Machine-learning estimates, not calculations

{"compound": "Fm-3m GdSb(100)/P63/mmc SrCuAs(0001) interface", "method": "estimated r²SCAN+rVV10", "remark": "this method failed a lab check: work of separation", "work of separation [J/m²]": 0.81}
{"compound": "Pt(111)/Ti2N(110)", "method": "estimated r²SCAN+rVV10", "remark": "this method has passed no lab check, and failed one on pairs that react", "work of separation [J/m²]": 4.89}
{"compound": "Pnnm Ti2Se(010)/Pm-3m TmMg(110) interface", "method": "estimated r²SCAN+rVV10", "work of separation [J/m²]": 2.51}
{"compound": "Fm-3m Al(100)/Fd-3m Mg2GeO4(110) interface", "method": "estimated r²SCAN+rVV10", "remark": "this method failed a lab check: work of separation", "work of separation [J/m²]": 2.14}
{"compound": "P4/mmm PdHg(110)/C2/m TiO(001) interface", "method": "estimated r²SCAN+rVV10", "work of separation [J/m²]": 1.93}
{"compound": "Mo(110)/TiAl-ended Ti3AlN(001)", "method": "estimated r²SCAN+rVV10", "remark": "this method has passed no lab check, and failed one on pairs that react", "work of separation [J/m²]": 3.92}
{"compound": "Ibam SiSe2(100)/Pnnm FeP2(001) interface", "method": "estimated r²SCAN+rVV10", "work of separation [J/m²]": 0.57}
{"compound": "TiAl(101)/Mo-ended MoB2(0001)", "method": "estimated r²SCAN+rVV10", "remark": "this method has passed no lab check, and failed one on pairs that react", "work of separation [J/m²]": 4.27}
{"compound": "R-3m Bi4Se3(0001)/Fm-3m Pt(111) interface", "method": "estimated r²SCAN+rVV10", "work of separation [J/m²]": 1.67}
{"compound": "Pm-3n Mo3Ga(111)/P63/m Nb3Se4(11-20) interface", "method": "estimated r²SCAN+rVV10", "work of separation [J/m²]": 2.19}
{"compound": "Fm-3m Ir2P(100)/I-42m Cu2ZnGeSe4(001) interface", "method": "estimated r²SCAN+rVV10", "remark": "this method failed a lab check: work of separation", "work of separation [J/m²]": 1.95}
{"compound": "P4/mbm Hf3Ge2(111)/P63/mmc Be(0001) interface", "method": "estimated r²SCAN+rVV10", "work of separation [J/m²]": 3.04}
{"compound": "R-3m Bi(0001)/P213 PtAl(111) interface", "method": "estimated r²SCAN+rVV10", "work of separation [J/m²]": 1.53}
{"compound": "R-3m PdCoO2(0001)/Fm-3m Al(110) interface", "method": "estimated r²SCAN+rVV10", "work of separation [J/m²]": 4.94}
{"compound": "P6/mmm LaCu2(10-11)/Fm-3m Au(100) interface", "method": "estimated r²SCAN+rVV10", "work of separation [J/m²]": 2.7}
{"compound": "I4/m Ti5Te4(110)/P6/mmm LaCu2(0001) interface", "method": "estimated r²SCAN+rVV10", "work of separation [J/m²]": 1.29}